# Estimates from a network trained on simulations for real and hypothetical materials (not first-principles results)

ML-r2SCAN+rVV10 predicts that Cs2Se2S (Cmc21) (remark: without LO-TO splitting) has a highest phonon wavenumber at q = 0 (without LO–TO splitting) of 387 cm^-1.

ML-r2SCAN+rVV10 gives Cs2PoI6 (Fm-3m) (remark: without LO-TO splitting) a highest phonon wavenumber at q = 0 (without LO–TO splitting) of 143 cm^-1.

ML-r2SCAN predicts that Ca5Mg2 (R-3m) (remark: without LO-TO splitting) has a highest phonon wavenumber at q = 0 (without LO–TO splitting) of 217 cm^-1.

ML-HSE06 predicts that Ni5Al6O14 (Cmmm) (remark: without LO-TO splitting) has a highest phonon wavenumber at q = 0 (without LO–TO splitting) of 796 cm^-1.

ML-r2SCAN predicts that C8H8BrN3O2S (P-1) (remark: without LO-TO splitting) has a highest phonon wavenumber at q = 0 (without LO–TO splitting) of 3210 cm^-1.

ML-r2SCAN predicts that ordered MgTe0.8Se0.2 (I4/mmm) (remark: without LO-TO splitting) has a highest phonon wavenumber at q = 0 (without LO–TO splitting) of 240 cm^-1.

ML-r2SCAN+rVV10 gives K4Cu2Te2S (P-1) (remark: without LO-TO splitting) a highest phonon wavenumber at q = 0 (without LO–TO splitting) of 326 cm^-1.

ML-r2SCAN+rVV10 predicts that ordered Cs1.5Rb1.5PSN9 (C2/m) (remark: without LO-TO splitting) has a highest phonon wavenumber at q = 0 (without LO–TO splitting) of 1830 cm^-1.

ML-r2SCAN predicts that FeRh2Pt9 (P4/mmm) (remark: without LO-TO splitting) has a highest phonon wavenumber at q = 0 (without LO–TO splitting) of 220 cm^-1.

ML-r2SCAN predicts that Ag2MnSiS4 (Pmn21) (remark: without LO-TO splitting) has a highest phonon wavenumber at q = 0 (without LO–TO splitting) of 512 cm^-1.

ML-r2SCAN predicts that YAgSe2 (P212121) (remark: without LO-TO splitting) has a highest phonon wavenumber at q = 0 (without LO–TO splitting) of 216 cm^-1.

ML-r2SCANh gives K2Te2O7 (Imma) (remark: without LO-TO splitting) a highest phonon wavenumber at q = 0 (without LO–TO splitting) of 851 cm^-1.

ML-r2SCAN+U gives K2CoO3 (C2/m) (remark: without LO-TO splitting) a highest phonon wavenumber at q = 0 (without LO–TO splitting) of 748 cm^-1.

ML-r2SCAN+rVV10 gives MgGaAlS4 (Pnma) (remark: without LO-TO splitting) a highest phonon wavenumber at q = 0 (without LO–TO splitting) of 470 cm^-1.

ML-r2SCAN+rVV10 predicts that AgIn3Sb2Te2 (R-3m) (remark: without LO-TO splitting) has a highest phonon wavenumber at q = 0 (without LO–TO splitting) of 167 cm^-1.

ML-r2SCAN+U predicts that CoPO4 (P2/c) (remark: without LO-TO splitting) has a highest phonon wavenumber at q = 0 (without LO–TO splitting) of 1134 cm^-1.

ML-r2SCAN+U predicts that KV2O4(IO3)3 (Ima2) (remark: without LO-TO splitting) has a highest phonon wavenumber at q = 0 (without LO–TO splitting) of 950 cm^-1.

ML-r2SCAN+rVV10 gives Au2O(SiO3)2 (Pba2) (remark: without LO-TO splitting) a highest phonon wavenumber at q = 0 (without LO–TO splitting) of 1106 cm^-1.

ML-r2SCAN+rVV10 predicts that CsSn2I5 (Cmmm) (remark: without LO-TO splitting) has a highest phonon wavenumber at q = 0 (without LO–TO splitting) of 125 cm^-1.

ML-r2SCAN+rVV10 gives CsNdS2 (R-3m) (remark: without LO-TO splitting) a highest phonon wavenumber at q = 0 (without LO–TO splitting) of 263 cm^-1.

ML-r2SCANh gives Mg30AlTiO32 (P4/mmm) (remark: without LO-TO splitting) a highest phonon wavenumber at q = 0 (without LO–TO splitting) of 687 cm^-1.

ML-r2SCANh predicts that Ba7PtW8O24 (P4mm) (remark: without LO-TO splitting) has a highest phonon wavenumber at q = 0 (without LO–TO splitting) of 791 cm^-1.

ML-r2SCAN gives Sb2GeC2O7 (P-1) (remark: without LO-TO splitting) a highest phonon wavenumber at q = 0 (without LO–TO splitting) of 1557 cm^-1.

ML-r2SCAN gives Ba2TaO5 (P1) (remark: without LO-TO splitting) a highest phonon wavenumber at q = 0 (without LO–TO splitting) of 918 cm^-1.

ML-HSEsol predicts that Cu2CdTiO4 (Pmn21) (remark: without LO-TO splitting) has a highest phonon wavenumber at q = 0 (without LO–TO splitting) of 790 cm^-1.

ML-r2SCAN gives Ca3LaCe2O12F3 (Cm) (remark: without LO-TO splitting) a highest phonon wavenumber at q = 0 (without LO–TO splitting) of 1145 cm^-1.

ML-r2SCAN predicts that Ba2La4CuPtO10 (Cmmm) (remark: without LO-TO splitting) has a highest phonon wavenumber at q = 0 (without LO–TO splitting) of 681 cm^-1.

ML-r2SCAN+rVV10 predicts that AgIn3As2Te2 (P-4m2) (remark: without LO-TO splitting) has a highest phonon wavenumber at q = 0 (without LO–TO splitting) of 212 cm^-1.

ML-HSE06 gives ordered SrTi0.5Zr0.5O3 (R3m) (remark: without LO-TO splitting) a highest phonon wavenumber at q = 0 (without LO–TO splitting) of 851 cm^-1.

ML-r2SCAN predicts that AgCuNbO4 (Pnma) (remark: without LO-TO splitting) has a highest phonon wavenumber at q = 0 (without LO–TO splitting) of 812 cm^-1.

ML-r2SCAN gives La7Al5AgPd2 (P-31m) (remark: without LO-TO splitting) a highest phonon wavenumber at q = 0 (without LO–TO splitting) of 243 cm^-1.

ML-r2SCAN gives Rb3Pr6Mo2Ru3O24 (Ama2) (remark: without LO-TO splitting) a highest phonon wavenumber at q = 0 (without LO–TO splitting) of 862 cm^-1.